Approximate values: calculated results with some random noise added.

Turning to a F interstitial next to Sn incorporated on the Ge sublattice in zinc blende SiGe (ordered alloy structure) (remark: Sn_Ge–F_i(0) may not be converged), the approximate HSE metastable (−/0) thermodynamic transition level above the valence band edge amounts to about 0.43 eV.
The approximate HSE functional places the metastable (−/0) thermodynamic transition level above the valence band edge for a Ti monovacancy next to Nb incorporated on the Ti sublattice in tetragonal SrTiO3 (No. 140) (remark: sensitive to the host's soft mode; the perfect host can distort, which the reference lacks; the host may rearrange around Nb_Ti–v_Ti(0); Nb_Ti–v_Ti can rearrange into a lower defect) at about 1.24 eV.
Q: What is the approximate r²SCAN metastable (5−/4−) thermodynamic transition level above the valence band edge for an O monovacancy next to a Hf monovacancy in ferroelectric orthorhombic HfO2 (remark: v_Hf–v_O(-4) may not be converged)? A: about 4.9 eV.
Estimated metastable (−/0) thermodynamic transition level above the valence band edge for an As monovacancy next to Cu incorporated on the Ga sublattice in gallium arsenide (GaAs) (approximate r²SCAN): about 0.1 eV.
Property: metastable (0/+) thermodynamic transition level above the valence band edge; system: interstitial O in monoclinic ZrO2 (P21/c); approximate r²SCAN value: about 0.1 eV.
System: F incorporated on the O sublattice next to C incorporated on the O sublattice in monoclinic hafnium zirconium oxide (HfZrO4) (No. 7, ordered alloy structure); functional: approximate HSE; metastable (2+/3+) thermodynamic transition level above the valence band edge: 2.8 eV.
For Li on Zn's site next to Li on Zn's site in zinc-blende ZnSe (F-43m), we find the approximate r²SCAN metastable (−/0) thermodynamic transition level above the valence band edge to be about -0.66 eV.
The approximate r²SCAN number for the metastable (+/2+) thermodynamic transition level above the valence band edge of Si incorporated on the Al sublattice next to Ge incorporated on the Al sublattice in α-Al2O3 (No. 167) is 4.61 eV.
Question: For Ge incorporated on the Y sublattice next to Ge incorporated on the Y sublattice in cubic Y2O3, what is the metastable (0/+) thermodynamic transition level above the valence band edge in approximate HSE? Answer: about 2.81 eV.
With the approximate r²SCAN functional, the metastable (−/0) thermodynamic transition level above the valence band edge for a F interstitial next to S incorporated on the O sublattice in monoclinic HfO2 (remark: S_O–F_i can rearrange into a lower defect) works out to about 1.86 eV.
The short answer is that the approximate PBE0 metastable (−/0) thermodynamic transition level above the valence band edge for N incorporated on the O sublattice in monoclinic hafnium zirconium oxide (HfZrO4) (No. 7, ordered alloy structure) is 2.01 eV.
With the approximate r²SCAN functional, the metastable (0/+) thermodynamic transition level above the valence band edge for a native O interstitial next to W incorporated on the Hf sublattice in monoclinic hafnium zirconium oxide (HfZrO4) (No. 7, ordered alloy structure) works out to about 0.6 eV.
What does approximate HSE give for the metastable (0/+) thermodynamic transition level above the valence band edge of a H interstitial next to Ca incorporated on the Hf sublattice in baddeleyite-type HfO2 (remark: the host may rearrange around Ca_Hf–H_i(+1))? 1.14 eV.
The approximate HSE metastable (2−/−) thermodynamic transition level above the valence band edge for La on Hf's site next to interstitial H in HfZrO4 (Pc, an ordered alloy) is about 2.50 eV.
Modelling Al on Si's site next to F on O's site in HfSiO4 (I41/amd) (remark: Al_Si–F_O(-2) has rearranged away from the named sites; the host may rearrange around Al_Si–F_O(-2)) with approximate r²SCAN, one finds that the metastable (2−/−) thermodynamic transition level above the valence band edge is about 4.97 eV.
With approximate HSE, the metastable (4−/3−) thermodynamic transition level above the valence band edge for a vacancy of O next to a vacancy of Si in α-quartz SiO2 (P3221) (remark: v_O–v_Si(-4) may not be converged) is about 7.60 eV.
Modelling an O monovacancy next to Ge incorporated on the Y sublattice in cubic Y2O3 with approximate HSE, one finds that the metastable (0/+) thermodynamic transition level above the valence band edge is about 4.23 eV.
[approximate r²SCAN] The metastable (3+/4+) thermodynamic transition level above the valence band edge for Nb incorporated on the Zr sublattice next to C incorporated on the O sublattice in monoclinic ZrO2 (No. 14) is 1.67 eV.
